Estimated by a model fitted to DFT

When a F atom occupying an O lattice site next to a S atom occupying an O lattice site (F$_{O}$–S$_{O}$) in hexagonal La$_{2}$O$_{3}$ [P$\bar{3}$m1] is calculated with ML-estimated DFT-HSE06 (remark: shallow levels aren't counted), the (5+/7+) charge transition level above the VBM is 1.02 eV.